Estimated by a model fitted to DFT

Cs2P3 (001) (Fmmm) with a BaBr2 (100) (Pnma) overlayer by ML-estimated r²SCAN+rVV10 => work of separation 0.25 J/m²
Tl2O (0001) (R-3m) with a ZrB12 (111) (Fm-3m) overlayer by ML-estimated r²SCAN+rVV10 (remark: this method failed a lab check: work of separation) => work of separation 0.8 J/m²